Estimates for ideal, clean interfaces

compound, theory, work of separation [J/m²]
Ti(0001) with a Fe3Al2Si4(010) overlayer, ML-estimated r2SCAN+rVV10, 4.11